Surrogate-model predictions

- InGaZnO4 (space group P2/m), B_In-La_Ga pair, an ordered alloy: ML-HSE06 energy released by the reaction B_In(+1) + La_Ga(+1) → B_In–La_Ga(+2) 0.83 eV
- zinc-blende InP, Ga atom occupying an In site paired with a Ti atom occupying an In site: ML-predicted HSE06 binding energy (positive if they attract) (between neutral defects) -0.03 eV
- wurtzite ZnO (space group P63mc), Mg on Zn's site next to N on O's site: ML-HSE06 binding energy (positive if they attract) (between neutral defects) 0.01 eV
- 4H-SiC, Ga atom occupying a Si site next to Sb in place of one C atom: estimated HSE06 binding energy for Ga_Si(-1) + Sb_C(+1) → Ga_Si–Sb_C(0) 0.56 eV
- monoclinic HfO2 (space group P21/c), Ca on Hf's site next to interstitial C: ML-predicted HSE06 binding energy, neutral complex from neutral partners 5.16 eV
- cubic AlAs, Ag atom occupying an Al site next to a Sn_Al substitution: surrogate HSE06 pair binding energy at total charge +1 0.12 eV
- HfZrO4 (space group Pc), Na substituting for Zr beside a C_O substitution, an ordered alloy: ML-HSE06 binding energy of the -1 complex 1.91 eV
- wurtzite GaN (space group P63mc), nearest-neighbour pair of Mg at a site normally held by Ga and substitutional Te on the N site: ML-estimated HSE06 fixed-charge binding energy (q = 0) 0.76 eV
- β-Si3N4, nearest-neighbor pair of a Sr_Si substitution and a niobium atom occupying a silicon site: surrogate HSE06 binding energy (attraction positive) for Nb_Si(+1) + Sr_Si(-2) → Nb_Si–Sr_Si(-1) 1.61 eV
- tungstenite (WS2) (space group P63/mmc), Sb on W's site next to Sc on W's site: ML-predicted HSE06 energy gain upon Sb_W(-1) + Sc_W(-1) + h⁺ → Sb_W–Sc_W(-1) -0.1 eV
- bulk 2H-MoS2, nearest-neighbour pair of Zn at a site normally held by Mo and substitutional N on the S site: ML-estimated HSE06 neutral complex dissociation energy 0.32 eV
- diamond cubic Si, nearest-neighbor pair of a Na_i interstitial and a chlorine interstitial: estimated HSE06 binding energy (positive if they attract) (Cl_i(+1) + Na_i(+1) → Cl_i–Na_i(+2)) -0.06 eV
- cubic BAs (space group F-43m), N interstitial immediately neighbouring one As atom in place of a host B atom: ML-HSE06 binding energy for all-neutral constituents 1.55 eV
- sphalerite-type CdTe, 1NN complex of Br at a site normally held by Te with interstitial Fe: surrogate HSE06 binding energy (Fermi level at the conduction band's bottom) 0.2 eV
- zinc-blende SiGe (space group F-43m), As on Si's site next to Ru on Ge's site, an ordered alloy: surrogate HSE06 binding energy (positive if they attract) (As_Si(+1) + Ru_Ge(+1) → As_Si–Ru_Ge(+2)) 0.03 eV
- α-Ge, interstitial Fe as a nearest neighbour of the Au-on-Ge substitution: ML-estimated HSE06 complex binding energy with E_F at the valence band's top 0.76 eV